# Properties predicted by machine learning for real and hypothetical materials (not simulated directly)

With ML-r2SCAN+rVV10, we obtain for HgZnSn2P4 (C2/c, #15) (for T = 300 K) an anharmonic phonon linewidth as a percentage of phonon frequency (weighted by heat capacity) of 0.90. With ML-r2SCAN+U, we obtain for Li2Ac4TaNbO12 (P1, #1) (for T = 300 K) an anharmonic phonon linewidth as a percentage of phonon frequency (weighted by heat capacity) of 4.86. With ML-r2SCAN+U, we obtain for Ni2CoTeO6 (P21/c, #14) (for T = 300 K) an anharmonic phonon linewidth as a percentage of phonon frequency (weighted by heat capacity) of 2.36. Calculations on CuMnO3 (Pnma, #62) (for T = 300 K) with ML-r²SCAN yield an anharmonic phonon linewidth as a percentage of phonon frequency (weighted by heat capacity) of 1.18.